Machine-learning estimates for possibly hypothetical materials (not calculations).

According to ML-DFT-r2SCAN, Va_{Na}[0] in Na8Fe4O11 (P1) (Na-rich regime) has an energy of formation of 2.62 eV. According to ML-DFT-r2SCAN, Va_{Ga}[0] in Ga3AsTe4 (Pmn2_1) (Ga-rich regime) has an energy of formation of 1.55 eV. According to ML-DFT-r2SCAN, a neutral Cu vacancy in GeCuCeS3 (Cmcm) (Cu-rich) has an energy of formation of 0.37 eV. At the ML-DFT-r2SCAN level, Va_{N}[0] in La3Ir2B2N3 (I4/mmm) (N-rich regime) shows an energy of formation of 2.64 eV. According to ML-DFT-r2SCAN, Va_{N}[0] in GaTiN (R-3m) (N-rich regime) has an energy of formation of 2.99 eV. At the ML-DFT-r2SCAN level, Va_{Ti}[0] in HfTi7N8 (Fm-3m) (Ti-rich regime) shows an energy of formation of 2.63 eV. According to ML-DFT-r2SCAN, Va_{In}[0] in In5Pt6Al (Cmmm) (In-rich regime) has an energy of formation of 0.74 eV. According to ML-r2SCAN+rVV10, a neutral Ti vacancy in La2Sc3TiInS4 (P422) (Ti-rich) has an energy of formation of 0.98 eV.